Estimates, from a fitted model

# ML-estimated thermal conductivity [W/(m K)]; ML-estimated Debye temperature [K]; ML-estimated bulk modulus K [gigapascals]; ML-estimated melting point [K]; ML-estimated coefficient of linear thermal expansion [10⁻⁶/K]
MgCu<sub>2</sub>S<sub>2</sub> = 1.4 341 80 1412 16.1
P<sub>4</sub>Pd<sub>4</sub>Sc<sub>3</sub> [Immm, no. 71] = 5.7 333 140 1701 13.2
SrGa2GeS6 = 1.0 285 44 1221 10.8
KBeAs = 11 351 38 1352 19.4
BaAg<sub>2</sub>SiS<sub>4</sub> = 0.54 223 50 1276 13.7
FeAs3O9 = 5.2 405 64 1104 6.8
Mo<sub>0.98</sub>Re<sub>0.02</sub>S<sub>2</sub> = 79 308 55 1572 7.7
Yb2ZnS4 = 2.4 265 73 1749 9.0
Ta3Ge2Te6 = 1.5 177 49 1326 11.7
Mg<sub>6</sub>Bi<sub>2</sub>Mo = 2.0 228 51 1019 17.5
NaCaBi = 1.8 214 32 1222 21.7
RuAu<sub>2</sub> = 42 237 200 1496 11.6
SrC<sub>0.98</sub>Ge<sub>0.02</sub>O<sub>3</sub> = 1.2 412 61 1346 23.2
Zn<sub>6</sub>Hf<sub>5</sub>S<sub>16</sub> = 1.7 261 53 1453 10.1
Al2GePdO6 = 7.6 643 180 1670 6.3
SbIrHf [F-43m] = 7.6 274 170 2258 6.9
CsAuBr4 [Immm] = 0.39 98.1 11 572 38.5
rubidium hydrogen sulfide = 1.5 175 14 591 28.7
LiTaS<sub>3</sub> = 1.5 280 50 1256 18.3
KY<sub>0.85</sub>Lu<sub>0.15</sub>F<sub>4</sub> = 2.9 342 57 1189 19.2
MgHBr3 = 1.2 176 16 518 30.8
Ru<sub>2</sub>P<sub>3</sub> = 17 564 200 1650 7.3
NaV<sub>0.85</sub>As<sub>0.15</sub>Se<sub>2</sub> = 1.2 243 45 1166 18.8
La2Sr2Si = 0.8 189 31 1252 13.8
Lu<sub>2</sub>SiCl<sub>2</sub> = 2.8 224 36 1439 16.6
Ga<sub>9</sub>Sb<sub>2</sub>P<sub>7</sub> = 15 385 79 1390 5.6
Si<sub>2.76</sub>Ge<sub>0.24</sub>N<sub>3.71</sub>O<sub>0.22</sub> [Fd-3m, no. 227] = 20 972 240 1953 3.1
Cu5NdSeO4 = 1.0 284 90 1363 16.0
Gd<sub>2.97</sub>Pb<sub>0.03</sub>Fe<sub>5</sub>O<sub>12</sub> = 4.4 493 160 1869 8.1
Yb<sub>3</sub>GaFeS<sub>7</sub> = 1.4 272 68 1573 10.6
Ba<sub>4</sub>Zr<sub>3</sub>Se<sub>10</sub> = 0.68 225 58 1703 13.5
Y<sub>6</sub>PtBr<sub>10</sub> [P-1, no. 2] = 0.76 177 25 1169 23.8